Estimates, from a fitted model

Table. ML-estimated second-order elastic constant C44 [GPa].
calcium hexafluorophosphate: 9.7
Zn₀.₇Ca₀.₃Ag [Pm-3m]: 32.4
Nb₀.₈₆Mo₀.₁₄: 25.2
Gd6Cr23: 45.7
BaNbTi: 6.5
La₂₁Pt₄₀: 67
Sr₁.₆₅₅Sc₀.₀₆₉H₂.₄₄₇Cl: 24.0
BaMg₂Sn₂: 29.0
IrRuO4: 110
Ru₄Ge₅: 99
AgSb: 10.6
Mo0.62Re0.38: 109
GdPd₅: 54
Ba₃Sr₄Si₃Nb₂O₁₈: 48.5
AlAu: 57
Sr3As2O8: 39.5
Nd12Dy4Mg2Si13: 47.1
Cu0.972Mn0.028: 77
Fe1.83Ti1.17O4 [Fd-3m]: 52
CaTm2O4 [Fd-3m]: 74
Pt₅Ge₁.₂₄Sn₁.₇₆: 46.6
Gd₂Mn₂O₇: 105
Y₃PSe₃: 31.9
selenium hexafluoride: 2.46
Cd0.75Zn0.25O: 47.5
Ca2Nb6SiCo3O22: 58
ZnTi: 92
Ce₀.₈₉Eu₀.₁₁O₁.₉₂₅: 60
CsK6ZnAg3I12: 4.44
Cr0.88Fe0.12: 105
YGa₁.₀₅Al₀.₉₅: 60
Na₈PbO₆: 35.4